Estimates for ideal, clean interfaces

{"formula": "hexagonal TaB2 (0001)/rhombohedral Bi2Te3 (0001)", "xc": "ML-predicted r2SCAN+rVV10", "remark": "this method failed a lab check: work of separation", "work of separation [J/m²]": 2}
{"formula": "rhombohedral KNdS2 (10-14)/orthorhombic SiS2 (010)", "xc": "ML-predicted r2SCAN+rVV10", "work of separation [J/m²]": 0.21}